According to ML-G0W0 with spin-orbit coupling, triclinic Na4 P2 Se6 [#1] has an estimated bandgap of 3.5 eV.

At the ML-HSE06 level, LaYZr2Ag2Te8 [P-6] shows an estimated bandgap of 0.5 eV.